Calculated results with some random noise added

Task: estimate the approximate DFT (r2SCAN) result for N_i migration in diamond-cubic carbon (neutral charge state, unpaired electrons: 1).
Answer: migration barrier (in all three dimensions) 1.63 eV

Q: What does approximate DFT (r2SCAN) give for Mg_i migration in zinc-blende gallium antimonide (2+ charge state)?
A: The migration barrier (in all three dimensions) is 1.01 eV.